Estimates, from a fitted model

For each compound: ML-estimated bulk modulus [GPa]; ML-estimated formation enthalpy [eV per atom]; ML-estimated θ_D [K]; ML-estimated volume per atom [Å³ per atom]; ML-estimated highest optical phonon frequency [cm⁻¹]
TaMo2: 256 -0.10 356 16.6 304
Mn2.43Ni0.47Sr0.1152Ba0.0048Al1.98Si3O12: 177 -2.93 733 9.8 1021
K5SiP3: 21.9 -0.60 239 29 533
Sc3Mn4: 88 -0.19 387 16.9 298
Cd3Co2O6: 178 -1.29 342 11.4 576
Nd6S4IN3: 68 -2.09 255 23 495
In0.704Pd0.1588Cu0.6352Au0.502: 104 -0.18 202 17.0 196
I41md LaPtGe0.95B0.05: 131 -1.10 228 22 281
Ru2O3: 275 -1.00 533 10.3 653
ErCd: 65 -0.39 214 25 116
R-3 Rb3AlH6: 16.8 -0.30 254 18.3 1496
Be3Al2Ru6O18: 216 -1.88 577 9.8 879
LiBi2: 37.8 -0.26 125 27 192
LaRh3B0.8C0.2: 170 -0.66 290 15.1 534
Ba2BiO2: 43.1 -2.34 187 26 472
Fm-3m Fe0.2Co0.8S: 103 -0.51 394 14.9 370